Estimated by a model fitted to DFT

estimated r2SCAN+rVV10 gives an orthorhombic Nb<sub>2</sub>C(100)/orthorhombic CsCuO(010) stack (remark: this method failed a lab check: work of separation) an ideal work of separation of 1.5 J m-2.
estimated r2SCAN+rVV10 predicts that a cubic Pd<sub>3</sub>Sn(111)/tetragonal TiAl(101) stack has an ideal work of separation of 3.9 J m-2.
estimated r2SCAN+rVV10 gives a tetragonal NbGa<sub>3</sub>(112)/rhombohedral Sb(01-15) stack an ideal work of separation of 1 J m-2.
estimated r2SCAN+rVV10 predicts that a cubic Pb(111)/tetragonal V<sub>3</sub>B<sub>2</sub>(100) stack has an ideal work of separation of 2.5 J m-2.
estimated r2SCAN+rVV10 predicts that a hexagonal Co(0001)/cubic Fe(110) stack has an ideal work of separation of 5.3 J m-2.
estimated r2SCAN+rVV10 predicts that a tetragonal NbGa<sub>3</sub>(101)/hexagonal Co(0001) stack has an ideal work of separation of 3.4 J m-2.
estimated r2SCAN+rVV10 gives a tetragonal Ti<sub>2</sub>N(110)/cubic Rb<sub>2</sub>O(111) stack (remark: this method failed a lab check: work of separation) an ideal work of separation of 0.8 J m-2.
estimated r2SCAN+rVV10 predicts that I4/mmm Y2BiO2(001) on P63/mmc Hf(0001) has an ideal work of separation of 3 J m-2.
estimated r2SCAN+rVV10 gives a rhombohedral Bi(0001)/cubic PdCu<sub>3</sub>(111) stack an ideal work of separation of 1.3 J m-2.
estimated r2SCAN+rVV10 gives a tetragonal Ti<sub>5</sub>Si<sub>4</sub>(001)/tetragonal VNi<sub>3</sub>(001) stack an ideal work of separation of 4.4 J m-2.
estimated r2SCAN+rVV10 predicts that Al(111) on RhSi(001) (FeSi structure) (remark: this method has passed no lab check, and failed one on pairs that react) has an ideal work of separation of 2.5 J m-2.
estimated r2SCAN+rVV10 gives a trigonal HfTe<sub>2</sub>(0001)/orthorhombic BeAl<sub>2</sub>O<sub>4</sub>(100) stack (remark: this method failed a lab check: work of separation) an ideal work of separation of 0.5 J m-2.
estimated r2SCAN+rVV10 predicts that a cubic VRh<sub>3</sub>(110)/tetragonal ZnGeP<sub>2</sub>(110) stack (remark: this method failed a lab check: work of separation) has an ideal work of separation of 3.7 J m-2.
estimated r2SCAN+rVV10 gives Pm-3m LaAlO3(110) on R-3c Ga2O3(01-12) an ideal work of separation of 1.4 J m-2.
estimated r2SCAN+rVV10 predicts that a hexagonal Sc<sub>5</sub>Ge<sub>3</sub>(10-10)/orthorhombic CaSnO<sub>3</sub>(001) stack (remark: this method failed a lab check: work of separation) has an ideal work of separation of 3.7 J m-2.
estimated r2SCAN+rVV10 predicts that an orthorhombic ScAlN<sub>2</sub>(100) [wurtzite (11-20)]/cubic ZnGa<sub>2</sub>O<sub>4</sub>(111) stack has an ideal work of separation of 3.2 J m-2.
estimated r2SCAN+rVV10 predicts that Sr(111) on NaTaO<sub>3</sub>(120) (remark: this method failed a lab check: a work of adhesion's change between two substrates) has an ideal work of separation of 1.1 J m-2.
estimated r2SCAN+rVV10 gives P63/mmc Ti2AlN(0001) on P63/mmc YSF(0001) (remark: this method failed a lab check: work of separation) an ideal work of separation of 1.4 J m-2.
estimated r2SCAN+rVV10 gives Pbcn Mo2C(101) on Fm-3m ThN(111) an ideal work of separation of 3.8 J m-2.
estimated r2SCAN+rVV10 predicts that Cmce CoGe2(110) on P4/mmm CuAu(110) has an ideal work of separation of 2.6 J m-2.
estimated r2SCAN+rVV10 predicts that a hexagonal PdTe(0001)/rhombohedral RbSmSe<sub>2</sub>(0001) stack (remark: this method failed a lab check: work of separation) has an ideal work of separation of 0.5 J m-2.
estimated r2SCAN+rVV10 predicts that a cubic TiIr<sub>3</sub>(111)/orthorhombic PtGe<sub>2</sub>(110) stack has an ideal work of separation of 3 J m-2.
estimated r2SCAN+rVV10 gives a cubic Ni(110)/tetragonal K<sub>2</sub>PdCl<sub>4</sub>(001) stack (remark: this method failed a lab check: work of separation) an ideal work of separation of 1.3 J m-2.
estimated r2SCAN+rVV10 gives P63/mmc Hf3Al3C5(0001) on Fm-3m CaF2(111) (remark: this method failed a lab check: work of separation) an ideal work of separation of 1.3 J m-2.
estimated r2SCAN+rVV10 gives Pm-3m SmRh(110) on P4/nmm PbClF(001) (remark: this method failed a lab check: work of separation) an ideal work of separation of 0.9 J m-2.
estimated r2SCAN+rVV10 predicts that a hexagonal Ti(10-10)/6H SiC(10-10) stack (remark: this method failed a lab check: work of separation) has an ideal work of separation of 4.8 J m-2.
estimated r2SCAN+rVV10 predicts that a hexagonal WSe<sub>2</sub>(0001)/hexagonal K<sub>3</sub>As(10-11) stack has an ideal work of separation of 0.4 J m-2.
estimated r2SCAN+rVV10 gives a tetragonal TaMoN(001)/hexagonal Hf(10-11) stack an ideal work of separation of 3.3 J m-2.
estimated r2SCAN+rVV10 gives a hexagonal MoP(10-11)/rhombohedral CaCO<sub>3</sub>(0001) stack (remark: this method failed a lab check: work of separation) an ideal work of separation of 0.9 J m-2.
estimated r2SCAN+rVV10 gives TiN(001) on Ti-terminated Ti<sub>2</sub>SC(0001) (remark: this method has passed no lab check, and failed one on pairs that react) an ideal work of separation of 2.8 J m-2.
estimated r2SCAN+rVV10 predicts that a hexagonal LaCu<sub>2</sub>(10-10)/rhombohedral RbSmO<sub>2</sub>(0001) stack (remark: this method failed a lab check: work of separation) has an ideal work of separation of 0.4 J m-2.
estimated r2SCAN+rVV10 predicts that Ag(111) on RhSi(001) (remark: this method has passed no lab check, and failed one on pairs that react) has an ideal work of separation of 2.1 J m-2.